Machine-learning estimates, not calculations

formula; method; remark; result
Pm-3m LaAlO3(110) on Fddd RuAl2(111); ML-r2SCAN+rVV10; -; work of separation per unit area 1.43 J/m2
R-3 Mo₃Te₄(10-11)/I4₁/amd MoB(001) interface; ML-r2SCAN+rVV10; -; work of separation per unit area 1.36 J/m2
TiAl-terminated antiperovskite-type Ti₃AlN(111)/Ag(001) interface; ML-r2SCAN+rVV10; this method has passed no lab check, and failed one on pairs that react; interface separation energy 2.76 J/m2
Fm-3m VH₂(111)/Fm-3m YSb(100) interface; ML-r2SCAN+rVV10; -; work of separation per unit area 1.22 J/m2
Pm-3m FeCo(110) on Ia-3 Sc2O3(110); ML-r2SCAN+rVV10; this method failed a lab check: work of separation; work of separation per unit area 1.26 J/m2
P6/mmm LaCu₂(0001)/P6₃/mmc SrCuAs(0001) interface; ML-r2SCAN+rVV10; this method failed a lab check: work of separation; work of separation per unit area 1.17 J/m2
Fd-3m MgCu₂(111)/Pm-3m ScAl₃(100) interface; ML-r2SCAN+rVV10; -; work of separation per unit area 3.05 J/m2
Fm-3m PrH2(110) on Cmc21 Ge2ON2(110); ML-r2SCAN+rVV10; this method failed a lab check: work of separation; work of separation per unit area 2.44 J/m2
P-6m2 MoC(10-11)/Fm-3m Pd(100) interface; ML-r2SCAN+rVV10; -; work of separation per unit area 4.42 J/m2
P4/mbm Hf₃Ge₂(110)/P3₂21 SiO₂(10-10) interface; ML-r2SCAN+rVV10; this method failed a lab check: work of separation; work of separation per unit area 3.19 J/m2
P-31m Ta2N(0001) on Fm-3m PbTe(111); ML-r2SCAN+rVV10; this method failed a lab check: work of separation; work of separation per unit area 2.44 J/m2
Pnma LaScO₃(001)/F-43m CuI(110) interface; ML-r2SCAN+rVV10; -; work of separation per unit area 1.04 J/m2